Machine-learning estimates, not calculations

Task: estimate the surrogate HSE06 result for W on Al's site next to W on Al's site in θ-Al2O3 (space group C2/m).
Answer: binding energy (positive if they attract) (Fermi level at the conduction band's bottom) 0.64 eV

Task: estimate the ML-estimated HSE06 result for an extra, interstitial Be atom next to a N atom at an interstitial site in 4H-SiC.
Answer: charge-neutral pair binding energy 2.13 eV

Task: estimate the ML-estimated HSE06 result for the Zn_Zr-Fe_i pair in monoclinic ZrO2 (space group P21/c).
Answer: reaction energy gain for Zn_Zr(-2) + Fe_i(+1) → Zn_Zr–Fe_i(-1) 1.16 eV

Q: What does surrogate HSE06 give for a nearest-neighbor pair of Si on the Ga site and Cl replacing a N atom in wurtzite GaN (remark: shallow levels aren't counted)?
A: The transition level above valence band (+3/+1) is 2.3 eV.

Task: estimate the estimated r2SCAN result for vacancy-assisted Be on Zn sites (with V_Zn), q = -2 in zinc-blende ZnS.
Answer: diffusion barrier 1.55 eV

Q: What does estimated HSE06 give for a nearest-neighbor pair of an extra, interstitial Ni atom and S substituting for O in anatase TiO2 (remark: shallow levels aren't counted)?
A: The thermodynamic charge transition level (+8/+6) from the valence band is 1.52 eV.

Task: estimate the surrogate HSE06 result for Cd on Ga's site next to Cl on P's site in zinc-blende GaP (remark: shallow levels aren't counted).
Answer: transition level above valence band (0/-1) 1.95 eV

Task: estimate the estimated HSE06 result for one Zn atom in place of a host Ga atom directly beside a single B atom replacing Ga in beta-Ga2O3 (space group C2/m).
Answer: binding energy with the Fermi level at mid-gap 0.17 eV

Task: estimate the ML-predicted r2SCAN result for Ta_i in charge state +1 in Ge (diamond-cubic).
Answer: migration barrier 1.54 eV

Task: estimate the surrogate HSE06 result for a nearest-neighbor pair of a lithium interstitial and a missing zirconium atom in HfZrO4 (space group Pc) (an ordered alloy).
Answer: binding energy, neutral complex from neutral partners 5.66 eV

Task: estimate the estimated HSE06 result for the 1NN complex of Li occupying one Zn site with Lu on the Zn sublattice in InGaZnO4 (space group P2/m) (an ordered alloy).
Answer: E_B (neutral) 2.9 eV

Q: What does surrogate HSE06 give for the Nb_Ge substitutional defect paired with P on the Ge sublattice at nearest-neighbour distance in α-quartz GeO2 (space group P3121) (remark: shallow levels aren't counted)?
A: The thermodynamic charge transition level (+2/+1) from the valence band is 3.78 eV.

Q: What does ML-predicted HSE06 give for a single Zn vacancy adjacent to substitutional C on the Se site in zinc-blende ZnSe?
A: The fixed-charge binding energy for C_Se(+2) + v_Zn(0) → C_Se–v_Zn(+2) is 2.44 eV.

Q: What does ML-HSE06 give for F on N's site next to interstitial Mn in orthorhombic Si2N2O?
A: The binding energy (positive if they attract) (F_N(+2) + Mn_i(+2) → F_N–Mn_i(+4)) is -2.13 eV.

Task: estimate the ML-predicted HSE06 result for substitutional Te on the O site next to Ca substituting for La in hexagonal La2O3 (remark: shallow levels aren't counted).
Answer: +1/-1 thermodynamic level below the CBM 3.2 eV

Task: estimate the ML-HSE06 result for Ti migration by the interstitial mechanism in In2O3 (space group Ia-3) (bixbyite, charge +3).
Answer: migration barrier 1.43 eV

Q: What does ML-HSE06 give for a H interstitial paired with interstitial K in α-quartz SiO2 (remark: shallow levels aren't counted)?
A: The 0/-2 thermodynamic level (from VBM) is 7.69 eV.

Q: What does ML-predicted HSE06 give for Pd_int^+2 in GaAs (space group F-43m) (zinc-blende)?
A: The rate-limiting migration barrier is 0.66 eV.

Q: What does ML-predicted HSE06 give for In on Hf's site next to interstitial Mn in monoclinic HfO2 (remark: shallow levels aren't counted)?
A: The transition level above valence band (+2/+1) is 2.24 eV.

Task: estimate the ML-estimated HSE06 result for the Al_C-Zn_C pair in diamond.
Answer: binding energy of the pair in charge state 0 3.99 eV

Task: estimate the estimated HSE06 result for As on the O site paired with a O vacancy with charge +1 in Y2O3 (bixbyite).
Answer: rate-limiting migration barrier 2.22 eV

Task: estimate the surrogate HSE06 result for F occupying one O site in the first coordination shell of one Mg atom in place of a host Sn atom in rutile SnO2 (remark: shallow levels aren't counted).
Answer: ε(0/-1) − E_V 0.9 eV

Task: estimate the estimated HSE06 result for diffusing S interstitials carrying total charge 0 in bulk 2H-WSe2.
Answer: migration barrier 1.01 eV

Q: What does ML-r2SCAN give for Fe migration by the vacancy mechanism in TiC (space group Fm-3m) (rock-salt, on Ti's site, paired with a vacancy of Ti)?
A: The migration barrier is 5.1 eV.

Q: What does surrogate HSE06 give for a single Na interstitial and a single Mn interstitial on neighbouring sites in rhombohedral LaAlO3?
A: The binding energy (positive if they attract) (Mn_i(+1) + Na_i(+1) → Mn_i–Na_i(+2)) is 0.07 eV.

Q: What does ML-predicted HSE06 give for a complex of a Se_S substitution and a manganese interstitial in 2H-MoS2 (space group P63/mmc) (remark: shallow levels aren't counted)?
A: The position of the +2/+1 level above the VBM is 0.79 eV.

Q: What does ML-HSE06 give for a vanadium interstitial next to fluorine on a lattice site in Si (silicon)?
A: The binding energy (positive if they attract) (Fermi level at the valence band's top) is 0.42 eV.

Task: estimate the ML-HSE06 result for Ti on interstitial sites, q = +4 in ZnO (wurtzite).
Answer: hopping barrier for long-range diffusion 1.5 eV

Q: What does surrogate HSE06 give for one S atom in place of a host N atom and substitutional Ta on the Si site on neighbouring sites in beta-Si3N4 (space group P63/m)?
A: The E_B (neutral) is 1.77 eV.

Task: estimate the ML-estimated HSE06 result for the first-neighbour pair formed by Te at a site normally held by F and the Al-on-Ca substitution in fluorite CaF2 (remark: shallow levels aren't counted).
Answer: thermodynamic charge transition level (+4/+2) from the valence band 2.01 eV

Task: estimate the estimated HSE06 result for Si on Sn's site next to Zn on Sn's site in romarchite (SnO) (remark: shallow levels aren't counted).
Answer: -1/-2 thermodynamic level (from VBM) 0.56 eV

Task: estimate the ML-predicted HSE06 result for the Fe_Hf substitutional defect and C on the O sublattice side by side in HfSiO4 (space group I41/amd) (remark: shallow levels aren't counted).
Answer: transition level for +3/+2 relative to the VBM 2.14 eV